crystal	space group	functional	Drude plasma energy ħΩ_p [eV]
IrAlCa	Imma	ML-r2SCAN	4.50
Ga16Y7Sb	P6/mmm	ML-r²SCAN+rVV10	3.43
Sr3Al5Zn6Cr6Pd12	I4/mmm	ML-r2SCAN	2.64
Sc4SiS2	Cmmm	ML-r²SCAN+rVV10	2.83
Y6Tm12Si2IrS12	Pmmm	ML-r2SCAN	3.09
Zr5Ge3Sn	P63/mcm	ML-r2SCAN	2.81
MnIr2Ta	I4/mmm	ML-r2SCAN	4.37
Pd2Ti9Y3	Immm	ML-r2SCAN	1.77